Throughout this document, values are a machine-learned model's estimates of what the named functional would produce, not calculations or measurements. Some random noise has been added.

System: Ru(0001) in contact with zircon-type YVO4(100) across an interface containing S at an areal density of 3.4 nm^-2 (remark: this method failed a lab check: a work of adhesion's change between two substrates); functional: surrogate r²SCAN+rVV10; separation energy per unit area (after relaxation, impurity kept on the side that minimizes the energy): 0.32 J/m2.
Surrogate r²SCAN+rVV10 separation energy per unit area (after relaxation, impurity kept on the side that minimizes the energy) for the Cd(0001)/FeSi-type CoSi(110) interface after the addition of a sheet density of 2.5e14 H atoms per cm² (remark: this method has passed no lab check, and failed one on pairs that react): 1.3 J/m2.
For Ag(001) on C40-type NbSi2(11-21) with an amount of B equivalent to 0.87 ML where the two meet (remark: not checked against measurements), the relaxed separation work (lower of the values for leaving the impurity on the film or on the substrate) at the surrogate DFT-r2SCAN level of theory is about 1.22 J/m2.
For the Pt(001)/lithium niobate-type LiTaO3(10-10) stack with N at a dose of 8.5e14 cm^-2 between the layers (remark: this method failed a lab check: a work of adhesion's change between two substrates), we find the surrogate r²SCAN+rVV10 relaxed film-substrate work of separation to be 0.4 J/m2.
What does surrogate DFT-r2SCAN give for the work of separation after relaxation of the interface between Ba(110) and TaN-terminated ε-Fe2N-type Ta2N(10-11) containing 4.2 atoms/nm² of C (remark: not checked against measurements)? about 1.81 J/m2.
For the work of separation for the Sb(0001)/monazite-type LaPO4(010) stack with 10.0 atoms/nm² of H between the layers (remark: this method failed a lab check: a work of adhesion's change between two substrates), the surrogate r²SCAN+rVV10 value is 0.3 J/m2.
Method: surrogate r²SCAN+rVV10; property: relaxed work of separation (impurity left on the energetically preferred surface); structure: In(101) deposited over 11.4 B atoms per square nanometre on C40-type NbSi2(0001) (remark: this method has passed no lab check, and failed one on pairs that react); value: 1.38 J/m2.
Turning to NiAl(110) on rock salt-type VC(001) with Ti at 1/3 monolayer coverage trapped beneath the film (remark: not checked against measurements), the surrogate DFT-r2SCAN work of adhesion (energy per area to part the interface into relaxed surfaces, leaving the impurity where the energy is lower) amounts to 2.70 J/m2.
